Machine-learning estimates, not calculations

compound	symmetry	case	functional	remark	result
SiC	F-43m	Co migration by the vacancy mechanism, 3C, on Si's site, paired with a vacancy of Si, charge +1	ML-predicted hybrid DFT (HSE06)	-	migration barrier 5.99 eV
monoclinic HfO2	P21/c	La-for-Hf substitution complexed with an In-for-Hf substitution	ML-estimated hybrid DFT (HSE06)	-	binding energy for Fermi level at the conduction band minimum (positive if bound) -0.06 eV
monoclinic ZrO2	-	F at an interstitial site complexed with a Lu-for-Zr substitution	ML-estimated hybrid DFT (HSE06)	-	binding energy for Lu_Zr^{1-} + F_i^{1-} ⇌ (Lu_Zr–F_i)^{2-} (positive if bound) 0.11 eV
α-Al2O3	R-3c	B on Al's site next to a vacancy of Al	estimated hybrid DFT (HSE06)	shallow levels aren't counted	(0/1+) charge transition level above the VBM 1.09 eV